Estimates, from a fitted model

Columns: ML-estimated volume per atom [Å³]; ML-estimated energy of formation [eV/atom]
CsSm0.01Np0.99CuS3 (Cmcm) | 26 -1.5
ZrThGe$_{10}$Ni$_{15}$ | 13.6 -0.47
UVSi$_{2}$Pd$_{5}$ | 15.6 -0.60
Th$_{5}$O$_{4}$ | 18.2 -2.8
Pa2CuH8CN2O5 | 9.8 -1.4
RbV$_{3}$U$_{2}$Se$_{12}$ | 26 -1.0
ThNbB | 18.5 -0.41
UMoCr$_{2}$ | 15.6 0.03
Ba$_{3}$U$_{2}$Sb$_{4}$S$_{19}$ | 27 -1.0
Ba$_{2}$SrUO$_{6}$ | 17.2 -3.4
Y$_{11}$U$_{4}$S$_{22}$ | 22 -2.2
K$_{4}$Th$_{9}$S$_{9}$ | 26 -1.8
CoUH$_{2}$WO$_{7}$ | 11.5 -2.2
UB$_{2}$N$_{2}$ (P4/mbm) | 10.1 -1.1